Values estimated by a neural network for real and hypothetical materials (not first-principles results):

Task: estimate the ML-DFT (r2SCAN) result for the interface between YZn12 and InP (001).
Answer: interface energy per unit area 0.50 J/m2

Q: What does ML-DFT (r2SCAN) give for the interface between ZrIr3 and diamond (001)?
A: The interface energy per unit area is 4.08 J/m2.

Q: What does ML-DFT (r2SCAN) give for the interface between Fe3Si and AlN (000-1)?
A: The interface energy per unit area is 2.97 J/m2.

Q: What does ML-DFT (r2SCAN) give for the interface between Zr2Ni and F-terminated diamond (001)?
A: The interface energy per unit area is -2.31 J/m2.

Task: estimate the ML-DFT (r2SCAN) result for the interface between Nb3Pt and Cd2SeTe (110).
Answer: interface energy per unit area 0.96 J/m2

Q: What does ML-DFT (r2SCAN) give for the interface between VP4 and diamond (001)?
A: The interface energy per unit area is 3.77 J/m2.

Q: What does ML-DFT (r2SCAN) give for the interface between La2Sn5 and O-terminated diamond (001)?
A: The interface energy per unit area is -3.64 J/m2.

Q: What does ML-DFT (r2SCAN) give for the interface between Ti2Pd3 and BeTe (001)?
A: The interface energy per unit area is 0.63 J/m2.

Q: What does ML-DFT (r2SCAN) give for the interface between Pd3Pb and α-Ga2O3 (0001)?
A: The interface energy per unit area is 1.39 J/m2.

Task: estimate the ML-DFT (r2SCAN) result for MgIn on AlN(000-1).
Answer: interface energy per unit area 1.46 J/m2

Task: estimate the ML-DFT (r2SCAN) result for the interface between TiCu2Al and InP (001).
Answer: interface energy per unit area 0.53 J/m2

Task: estimate the ML-DFT (r2SCAN) result for the interface between Lu3Si5 and In2AsP (001).
Answer: interface energy per unit area 0.09 J/m2

Task: estimate the ML-DFT (r2SCAN) result for V3Pd on GaP(001).
Answer: interface energy per unit area 0.17 J/m2

Task: estimate the ML-DFT (r2SCAN) result for the interface between TiN and InAlP2 (001).
Answer: interface energy per unit area 1.54 J/m2

Task: estimate the ML-DFT (r2SCAN) result for the interface between LaH2 and β-Ga2O3 (-201).
Answer: interface energy per unit area -3.99 J/m2

Q: What does ML-DFT (r2SCAN) give for the interface between PtAl2 and Ge (110)?
A: The interface energy per unit area is 0.92 J/m2.

Task: estimate the ML-DFT (r2SCAN) result for La2Sn5 on AlGaN2(000-1).
Answer: interface energy per unit area 1.21 J/m2

Task: estimate the ML-DFT (r2SCAN) result for the interface between Pd and ZnO (000-1).
Answer: interface energy per unit area 1.36 J/m2

Q: What does ML-DFT (r2SCAN) give for the interface between LaB6 and GaN (0001)?
A: The interface energy per unit area is 1.93 J/m2.

Q: What does ML-DFT (r2SCAN) give for the interface between PdBi2 and InGaP2 (001)?
A: The interface energy per unit area is 0.64 J/m2.

Task: estimate the ML-DFT (r2SCAN) result for the interface between AuCu3 and SiGe (110).
Answer: interface energy per unit area 0.81 J/m2

Q: What does ML-DFT (r2SCAN) give for the interface between Ni3B and 6H-SiC (0001)?
A: The interface energy per unit area is 1.48 J/m2.

Q: What does ML-DFT (r2SCAN) give for the interface between CuSe2 and GaN (10-10)?
A: The interface energy per unit area is 1.29 J/m2.

Q: What does ML-DFT (r2SCAN) give for the interface between V3Pt and GaSb (110)?
A: The interface energy per unit area is 0.94 J/m2.

Q: What does ML-DFT (r2SCAN) give for the interface between Mg5Ga2 and N-terminated diamond (001)?
A: The interface energy per unit area is 2.26 J/m2.

Q: What does ML-DFT (r2SCAN) give for the interface between Zr2Co and Ge (001)?
A: The interface energy per unit area is -0.51 J/m2.

Task: estimate the ML-DFT (r2SCAN) result for the interface between Tm and CdZnTe2 (110).
Answer: interface energy per unit area -1.90 J/m2

Q: What does ML-DFT (r2SCAN) give for the interface between VCoSi and ZnS (110)?
A: The interface energy per unit area is 1.77 J/m2.

Task: estimate the ML-DFT (r2SCAN) result for the interface between ZrPt3 and c-BN (001).
Answer: interface energy per unit area 4.10 J/m2

Q: What does ML-DFT (r2SCAN) give for YPd3 on InGaAs2(001)?
A: The interface energy per unit area is 0.29 J/m2.

Task: estimate the ML-DFT (r2SCAN) result for the interface between YZn12 and CdZnTe2 (110).
Answer: interface energy per unit area 0.69 J/m2

Task: estimate the ML-DFT (r2SCAN) result for Pt2Sn3 on AlGaAs2(110).
Answer: interface energy per unit area 0.78 J/m2